Surrogate-model predictions for possibly hypothetical materials (not simulated directly):

When a (01-1)-oriented Nd3TlIn6S8N6 surface in P-1, #2 is calculated with ML-r2SCAN+rVV10 (remark: 4f levels left out), the E_vac − E_VBM is 5.2 eV. When a (10-1)-oriented BaGeO3 surface in C2/c, #15 is calculated with ML-r2SCAN+rVV10, the E_vac − E_VBM is 6.3 eV.